Note: every value here is a machine-learned estimate of the named method's result; none was calculated or measured. Some random noise has been added.

With estimated HSE06 hybrid DFT, the interstitial-to-cluster binding energy for nitrogen at an interstitial site attached to a cluster of four Sn substituted next to a vacancy in silicon (remark: all defects neutral) is 2.0 eV.
If you need the interstitial-to-cluster binding energy for the B_i defect attached to the P3V cluster in diamond cubic Si (Fd-3m, #227) (remark: all defects neutral), estimated HSE06 hybrid DFT gives 4.8 eV.
Applied to an extra chromium atom between lattice sites bound to the vacancy-centred Ga2V cluster in diamond cubic silicon, estimated HSE06 hybrid DFT gives the trapping energy (energy released when the neutral cluster binds one more neutral interstitial) as about 2.1 eV.
The estimated HSE06 hybrid DFT number for the complex binding energy for neutral defects (isolated defects minus complex) of Ta on Ge's site next to Zr on Ge's site in diamond-cubic Ge (Fd-3m) is about 2.14 eV.
Applied to the Ru$_{Si}$–F$_{i}$ complex in Si (silicon), estimated HSE06 hybrid DFT gives the binding energy (positive if they attract) (between neutral defects) as 1.1 eV.
Result for Li on a lattice site neighboring Re on a lattice site (Li_Ge–Re_Ge) in diamond-cubic germanium, estimated HSE06 hybrid DFT level, association energy (positive if bound) for neutral defects: 1.6 eV.
This section concerns the S–Zr complex (Sᵢ–Zrᵢ) in Ge, whose binding energy (positive if they attract) (between neutral defects) in estimated HSE06 hybrid DFT is about 1.44 eV.
The predicted total association energy (energy released when the vacancy and all dopants come together, all species neutral) for the Si2Bi2V complex in diamond-cubic germanium (Fd3̄m, #227), using estimated HSE06 hybrid DFT, is about 3.04 eV.
